Estimates, from a fitted model

Columns: ML-estimated band gap [eV]; ML-estimated Debye temperature θ_D [K]; ML-estimated incompressibility [GPa]
Eu(AlSe2)2 | 2.78 230 36.8
Cs2.7K0.3Sb | 1.26 112 13.0
YVS2O8 | 2.78 418 51
SiS0.3O1.7 | 6.78 489 37.3
Ga0.25Al0.75SiSe | 1.95 292 38.5
Mn2ZrSe4 | 1.25 232 49.0
NiSb1.5Nb0.5O6 | 3.03 542 187
Cs2CuBaCl6 | 2.42 154 19.5
Rb1.8Cs0.2TeWO6 | 3.75 226 34.6
RbBi2.25Cr0.75Se5 | 0.39 164 33.2
Dy2HoNbO7 | 3.92 437 148
YBiFe2O6 | 1.82 417 148
YbTa2BiO8 (I41/amd, No. 141) | 3.70 375 146
Ba2SrGa2As4 (C2/m, No. 12) | 0.81 236 44.3
Rb4Hg0.05Sn0.95Pb3Cl12 | 2.83 152 19.0
SiO1.75Se0.25 | 5.87 451 39.9
K3LaP2O8 | 7.59 396 58
Cd0.1SHg0.9 | 1.29 155 49.0
RbTmGeS4 | 3.09 217 27.9
Gd2S1.8Se1.2 | 2.34 253 70
Bi2Te0.49Se2.51 | 0.28 177 42.2
Cs2La2Sb4Se5S5 | 1.64 172 24.2
Rb0.94Cs0.06TbS2 | 3.71 265 45.6
Cu2O4Se0.95Te0.05 | 2.47 334 72